ML estimates for possibly hypothetical materials (not calculations).

compound & symmetry & case & method & remark & result \\
\hline
rhombohedral Ac$_2$ScGaO$_6$ & R$\bar{3}$, #148 & Ga/Ac site exchange, charge: 0 & ML-DFT-r2SCAN & - & swap energy ΔE$_{swap}$ for two nearby atoms 5.02 eV \\
Al3Zn3Ga3S8O4 & R3m & - & ML-DFT-r2SCAN & - & clamped-ion permittivity ε$_∞$ computed with the r2SCAN functional 4.76 \\
monoclinic Tl$_2$Sb$_3$Mo$_3$C$_3$O$_{21}$ & C2/m, #12 & - & ML-r²SCAN+U & - & effective mass (holes) 6.2 m_e \\
tetragonal CsGe(112) surface & I4$_1$/acd, #142 & - & an ML model of the study of adsorption in HSE06 (starting from r²SCAN's structures) & - & DFT-HSE06 adsorption energy of atomic oxygen 0.15 eV \\
Al$_x$Ga$_{1-x}$Sb (x = 0.375)/In$_x$Al$_{1-x}$Sb (x = 0.1875) heterojunction grown on GaSb(001) & - & - & ML-HSE06 with spin–orbit coupling & this method failed a lab check & conduction-band offset (In$_{0.1875}$Al$_{0.8125}$Sb minus Al$_{0.375}$Ga$_{0.625}$Sb) 0.11 eV \\
I4/mcm Zr2Si(101) on P4mm BaTiO3(110) & - & - & ML-r²SCAN+rVV10 with HSE06 band edges & this method failed a lab check & electron Schottky barrier 0.02 eV \\
crystalline MoVN$_2$ in contact with amorphous SiO$_2$ & - & - & ML-DFT-r2SCAN & a learned potential made the glass; this method failed a lab check & effective gate work function φ$_m$,eff 3.84 eV \\
tetragonal Ti$_5$Ru$_4$Ag & P4/mmm, #123 & - & ML-DFT-r2SCAN & - & plasma frequency 3.28 eV \\
YGaO3 & C2/c & - & ML-DFT-r2SCAN & - & estimated E$_g$ 4.07 eV \\
La2V2Al & Immm & (011) surface & ML-RPBE & - & energy of chlorine adsorption with the revised Perdew–Burke–Ernzerhof (RPBE) functional -2.61 eV \\
Mo(110) on calcite-type CaCO$_3$(10$\bar{1}$4) & - & - & ML-r²SCAN+rVV10 with HSE06 band edges & - & electron Schottky barrier 3.02 eV \\
β-Al0.75Ga1.25O3/β-AlGaO3 on β-Ga2O3(010) & - & - & an ML model of a dielectric-dependent hybrid with spin–orbit coupling & this method failed a lab check & valence-band offset (β-Al$_{0.75}$Ga$_{1.25}$O$_3$ minus β-AlGaO$_3$) 0.03 eV \\